Estimates only: a machine-learned model predicted what each named method would give, and no value below is a calculation or measurement. Some random noise has been added.

The estimated r2SCAN data give the solute segregation energy (energy with the dopant at its preferred interface site less that with it in the semiconductor) for an interstitial Li atom at the buried interface of TiC (rock salt)-covered Si(111) (remark: an idealized interface) as -0.4 eV.
For a system consisting of a single B interstitial at the plane of contact between ZrGe2 (C49) and Si(001) (remark: an idealized interface), the estimated r2SCAN best-site segregation energy is -2.2 eV.
For a system consisting of Te on a host lattice site at the interface that SiGe(001) forms with Ga (remark: an idealized interface), the estimated r2SCAN segregation energy (best interface site versus semiconductor bulk, negative values favour pile-up) is about -2.01 eV.
Using estimated r2SCAN, we find that the interface segregation energy (referenced to the dopant inside the semiconductor, negative if the best interface site attracts it) for a single C interstitial at the junction of Sr and Si(111) (remark: an idealized interface) is about -1.93 eV.
Estimated r2SCAN predicts the interface segregation energy for the Li_i defect sitting between the Yb3Ge5 (AlB2 type with ordered vacancies) film and the Si(111) surface (remark: an idealized interface) to be -0.2 eV.
The estimated r2SCAN data give the interface segregation energy (lowest-energy interface site minus semiconductor bulk site) for substitutional Al on the Si site at the plane of contact between PtSn and Si(111) (remark: an idealized interface) as about -1.51 eV.
We consider Hf5Ge3 on Si(001) with N at an interstitial site at the interface (remark: an idealized interface), for which the estimated r2SCAN segregation energy per atom (most stable interface position minus a position inside the semiconductor) is about -2.1 eV.
The value we adopt for the estimated r2SCAN segregation energy (best interface site versus semiconductor bulk, negative values favour pile-up) of one Ru atom in an interstitial position at the Pd5In3/Si(111) interface (remark: an idealized interface) is -2.4 eV.
The estimated r2SCAN data give the segregation energy (negative when the best interface site is more stable than a site inside the semiconductor) for the NbO/Si(111) heterointerface hosting substitutional P (remark: an idealized interface) as -1.3 eV.
According to estimated r2SCAN, the segregation energy (negative when the best interface site is more stable than a site inside the semiconductor) for the Pd_i defect at an interface site in the Ta2B/Si(001) stack (remark: an idealized interface) equals -1.79 eV.
We report the estimated r2SCAN energy of segregation (dopant at the optimal interface site minus dopant in the semiconductor) for Sb occupying one Si site located at the Si(001)/TaMoN boundary (remark: an idealized interface) as about -1.1 eV.
